Approximate values from a learned model for materials that may not exist.

ML-DFT-r2SCAN gives Ca₃Al₂Si₆O₁₈ in Cccm a static dielectric constant ε_0 of 6.20.

ML-DFT-r2SCAN predicts that SrVO₃Br in Pnma has a static dielectric constant ε_0 of 13.0.

ML-r²SCAN+U and HSE06 gives CoAs₂O₆ in Pbcn a static dielectric constant ε_0 of 11.0.

ML-r²SCAN and PBEsol+U predicts that Mg3Si2Ag4Hg3S12 in P21 has a static dielectric constant ε_0 of 11.9.